BaCu2S2 (space group Pnma) was studied in ML-r2SCAN, where its widest phonon gap equals 21 cm-1.
Ni8Au (space group I4/mmm, tetragonal) was studied in ML-r2SCAN, where its formation energy with spin-orbit coupling equals 0.1 eV/atom.
CaMgNi4P4 (space group Cmm2, orthorhombic) was studied in ML-r2SCAN, where its magnetisation equals 0.03 T.
Zr3Ta6Ni2N2 (space group P3m1, trigonal) was studied in ML-r2SCAN, where its interband ε2 (1.25 eV) equals 36.
Sr3ScInSb4 (space group C2) was studied in ML-r2SCAN with spin–orbit coupling, where its valence spin splitting equals 8.5 meV.
Within ML-r2SCAN with HSE06 band edges, Nd at the Y position in YZnPO (space group P4/nmm, tetragonal) (at the chemical potential limit most favorable to the defect) (remark: further charges may be stable) is found to have a formation energy with Fermi level at valence band top (charge 0) of 0.1 eV.
Within ML-r2SCAN+rVV10, Sr4SbTeP (space group I41/amd, tetragonal) is found to have an isochoric specific heat at 298 K of 0.27 J/(g K).
Within ML-r2SCAN, Cd10(PO4)6S (space group P-3, trigonal) (at a temperature of 300 K) is found to have a heat capacity weighted anharmonic linewidth percent of frequency of 5.8.
Interstitial Te in Zn2SeTe (space group P-4m2) (in the growth that favours it most) was studied in ML-r2SCAN with HSE06 band edges (remark: further charges may be stable), where its formation energy with Fermi level at valence band top (charge -1) equals 4.9 eV.
Mn12Ni10Ge6Ir5 (space group R-3m, rhombohedral) was studied in ML-r2SCAN, where its bulk over shear modulus equals 2.4.
LiSeF5 (space group Cc, monoclinic) was studied in ML-r2SCAN with spin–orbit coupling, where its conduction spin splitting equals 13 meV.
HfCoRuP2 (space group R3) was studied in ML-r2SCAN, where its density equals 10 g/cm³.
Fr2LiPuBr6 (space group Fm-3m, cubic) was studied in ML-r2SCAN+rVV10, where its magnetic moment equals 0.50 μB per atom.
A neutral Zr vacancy in GaZrSe (space group I4/mmm, tetragonal) (under zirconium-rich conditions) was studied in ML-r2SCAN, where its change of net moment equals 0.0 μB.
Within ML-r2SCAN+U, V5GaFeO15 (space group P-1, triclinic) is found to have a vibrational free energy (298 K) of 49 meV/atom.
Within ML-r2SCAN shifted to the HSE06 gap, Fr3Np2Fe2O10 (space group P1, triclinic) is found to have an onset of direct absorption at 1 per μm of 2.7 eV.
Zr4Ga4Si3Pd2 (space group Imm2, orthorhombic) was studied in ML-r2SCAN, where its colour CIELAB (L*) equals 77.
Ca2VO2I (space group R-3m) was studied in ML-r2SCAN with spin–orbit coupling, where its conduction spin splitting equals 0 meV.
Within ML-r2SCAN+rVV10, amorphous Se-Ge-In-Si (35 at.% Ge, 19 at.% In and 6 at.% Si, balance Se) (remark: a learned potential made the glass) is found to have a mean coordination of 3.
Within ML-r2SCAN, LaNi6Bi (space group P4/mmm) is found to have an elastic constant (C12) of 99 GPa.
Within ML-r2SCAN+rVV10 shifted to the HSE06 gap, C14H12BrSeO (space group P-1) is found to have an onset of direct absorption at 10 per μm of 3.2 eV.
Within ML-r2SCAN, BaGe2As2 (space group P42mc, tetragonal) is found to have a hydrostatic bulk modulus of 50 GPa.
Sc6SiZn5 (space group Cmmm, orthorhombic) was studied in ML-r2SCAN, where its interband ε2 (1.5 eV) equals 26.
Ni3Ru2Rh (space group P4/mmm) was studied in ML-r2SCAN, where its lowest plasma frequency equals 4.0 eV.